Output of a DFT surrogate for known or invented materials (not calculations):

formula & symmetry & system & theory & remark & result \\
\hline
GaRu on amorphous HfSiO4 & - & - & ML-DFT (r2SCAN) & a learned potential made the glass & unrelaxed work of separation 0.5 J/m² \\
orthorhombic Nb$_{2}$Al$_{3}$Se$_{4}$S$_{3}$ & Cmmm & - & ML-DFT (LDA) & - & predicted band gap 0.0 eV \\
monoclinic Ge$_{8}$OF$_{8}$ & P2/m & - & ML-DFT (r2SCAN) & - & predicted band gap 1.4 eV \\
triclinic C$_{10}$H$_{10}$O$_{6}$ & P$\bar{1}$ & 300 K & ML-r²SCAN+U & - & isotopically pure lattice thermal conductivity 2.0 W/(m K) \\
β-Ga$_{1.25}$Al$_{0.75}$O$_{3}$/β-Ga$_{0.75}$Al$_{1.25}$O$_{3}$ heterostructure, pseudomorphic on β-Al$_{0.5}$Ga$_{1.5}$O$_{3}$(010) & - & - & an ML model of a dielectric-dependent hybrid+SOC & this method failed a lab check & electron barrier from the first layer into the second 0.5 eV \\
Ag3(PF6)Cl2 & C2/m & - & ML-DFT (r2SCAN) & - & mean electron effective mass 0.5 m_e \\
R-3c Ga2O3(01-12) on I41/amd TiO2(112) & - & - & ML-r²SCAN+rVV10 with HSE06 band edges & - & valence offset (film less substrate) -0.5 eV \\
amorphous Al-Zr-O-N (cation ratio Al:Zr = 95:5, N/(N+O) = 0.17) & - & - & ML-r²SCAN+rVV10 & a learned potential made the glass & density 3.3 g/cm³ \\
amorphous ZnBaBO$_{x}$ (Zn:Ba:B = 59:26:15) & - & - & ML-r²SCAN+rVV10 & a learned potential made the glass & formation energy -2.1 eV/atom \\
CaMgSn2S4 & R-3m & (0001) surface & ML-r²SCAN+rVV10 & - & ionization energy 4.6 eV \\
Sc2Cu14O17 & P-3m1 & - & ML-DFT (r2SCAN) & - & shear modulus 38 GPa \\
tetragonal EuSTe & P4/nmm & (100) facet & ML-DFT (r2SCAN) & - & work function 4.6 eV \\
Ga$_{0.8125}$In$_{0.1875}$As/CdS heterostructure, pseudomorphic on GaAs(001) & - & - & ML-HSE06+SOC & this method failed a lab check & hole barrier from the first layer into the second 1.4 eV \\
Ba2CeAsO6 & C2 & - & ML-r²SCAN+U & without LO-TO splitting & highest zone-center phonon frequency 728 cm-1 \\
cubic SrSe & Fm$\bar{3}$m & - & ML-hybrid DFT (HSE06) & - & static dielectric constant 10 \\
NiWO4 & Pbcn & - & ML-r²SCAN+U & - & predicted band gap 3.0 eV \\
amorphous SiO$_{2}$/HfO$_{2}$ stack with an oxide layer whose cations are 75% titanium and 25% tellurium & - & - & ML-DFT (r2SCAN) & a learned potential made the glass; this method failed a lab check; the HfO2 is largely crystalline & threshold shift -0.37 V \\
zinc-blende BN(110) with a ScNi$_{2}$(111) overlayer & - & - & ML-r²SCAN+rVV10 with HSE06 band edges & this method failed a lab check & electron barrier 2.9 eV \\
triclinic NiV$_{2}$O$_{6}$ & - & - & ML-r²SCAN, with HSE06's ε∞ & - & static dielectric constant 15 \\
Pb(100)/cubic GeTe(100) stack & - & - & ML-r²SCAN+rVV10 & this method failed a lab check & work of separation 0.6 J/m² \\
triclinic AlAsO$_{4}$·H$_{2}$O & P$\bar{1}$ & - & ML-hybrid DFT (HSE06) & - & predicted band gap 6.0 eV \\
orthorhombic Ca$_{7}$La$_{4}$Sc$_{7}$Pt$_{8}$Se$_{3}$ & Immm & - & ML-r²SCAN+rVV10 & - & shear modulus 26 GPa \\
amorphous Zr–Au–Zn (83 at.% Zr, 12 at.% Au and 5 at.% Zn) & - & - & ML-DFT (r2SCAN) & a learned potential made the glass & formation energy -0.1 eV/atom \\
monoclinic K$_{2}$AgYCl$_{6}$ & Cm & - & ML-hybrid DFT (HSE06) & - & predicted band gap 5.0 eV \\
rhombohedral CuSbP$_{2}$Te$_{6}$ & R$\bar{3}$ & - & ML-DFT (r2SCAN) & without LO-TO splitting & highest zone-center phonon frequency 382 cm-1 \\
LaNi3Si2 & P6/mmm & neutral Ni vacancy, Ni-rich & ML-DFT (r2SCAN) & - & formation energy 1.0 eV \\
rhombohedral BiRh$_{4}$Te$_{7}$ & R3 & - & ML-DFT (r2SCAN) & - & formation energy -0.4 eV/atom \\
film of LuSi on AlSb(110) & - & - & ML-DFT (r2SCAN) & - & interface energy 0.6 J/m² \\
monoclinic B$_{2}$TeO$_{6}$ & P2$_{1}$/c & - & ML-r²SCAN+rVV10 & - & formation energy -1.9 eV/atom \\
rhombohedral Ca$_{3}$Al$_{2}$O$_{6}$ & R$\bar{3}$c & - & ML-hybrid DFT (HSE06) & - & predicted band gap 5.5 eV \\
FeAs$_{2}$(101) with a Nb(111) overlayer & - & - & ML-r²SCAN+rVV10 with HSE06 band edges & this method failed a lab check & electron barrier 0.7 eV \\
orthorhombic La$_{6}$VBiO$_{14}$ & Immm & - & ML-DFT (r2SCAN) & - & electronic permittivity 4.7 \\